Learned estimates of DFT results:

Crystal, Symmetry, Functional, Result
Ce3IrC4, C2/m, ML-DFT-r2SCAN, Ranganathan–Ostoja-Starzewski anisotropy index 2.31
ScNbCN, R3m, ML-DFT-r2SCAN, unscreened plasma energy (minimum over polarisation directions) 4.95 eV